# Estimates from a network trained on simulations for materials that may not exist (not simulated directly)

With ML-r2SCAN+rVV10, we obtain for Mg15H18Cl2O [C2] a conduction-band effective mass of 0.98 m_0.
Calculations on the AlAs1−xPx (x = 0.5)/GaAs1−xPx (x = 0.6875) heterojunction, (001) orientation, at the in-plane lattice constant of Al0.3125Ga0.6875As with ML-HSE06+SOC (remark: this method failed a lab check) yield a conduction-band offset (second layer minus the first layer) of 0.30 eV.
Calculations on MgCr3S4 [P2_12_12] with ML-r2SCAN+rVV10 yield a mean κ_lat at 300 K with no phonon–isotope scattering (r2SCAN phonon BTE) of 2.89 W/m-K.
Calculations on K8Sr6Y6SnTe7O42 [R-3] with ML-r²SCAN yield a bulk modulus B of 126 GPa.